Ir13Sb3 [#221] was studied in ML-DFT-PBEsol, where its ρ(300 K) equals 39 micro-ohm cm.

Li4Al16Ir3Rh [I4/mmm] was studied in ML-DFT-r2SCAN, where its ρ(300 K) equals 23 micro-ohm cm.

Within ML-DFT-r2SCAN, Ti3Mo3Ge2Si [#189] is found to have a ρ(300 K) of 126 micro-ohm cm.

Within ML-DFT-PBEsol, Mn3Ni4Al [#139] is found to have a ρ(300 K) of 8 micro-ohm cm.

Within ML-DFT-r2SCAN, Nb5CrMn4 [#123] is found to have a ρ(300 K) of 14 micro-ohm cm.

Within ML-DFT-r2SCAN, V3In2Pt10S4 [#129] is found to have a ρ(300 K) of 68 micro-ohm cm.

U4SP3 [I4/mmm] was studied in ML-DFT-r2SCAN, where its ρ(300 K) equals 35 micro-ohm cm.

Ir7Ag3 [C2/m] was studied in ML-DFT-r2SCAN, where its ρ(300 K) equals 22 micro-ohm cm.

Within ML-DFT-r2SCAN, Zr4NbN5 [#139] is found to have a ρ(300 K) of 28 micro-ohm cm.

Within ML-DFT-PBEsol, Er3ThFeCS2 [C2] is found to have a ρ(300 K) of 89 micro-ohm cm.

Hf3TaV2Ga24 [#229] was studied in ML-DFT-r2SCAN, where its ρ(300 K) equals 40 micro-ohm cm.

InCuSi [P63/mmc] was studied in ML-DFT-PBEsol, where its ρ(300 K) equals 10 micro-ohm cm.